Machine-learning estimates, not calculations

| Compound | Symmetry | Case | Method | Binding energy (positive if they attract) (Al_Hf(-1) + Mn_i(-1) → Al_Hf–Mn_i(-2)) [eV] |
|---|---|---|---|---|
| HfO2 | Pca21 | 1NN complex of a single Mn interstitial with substitutional Al on the Hf site | surrogate HSE06 | 0.32 |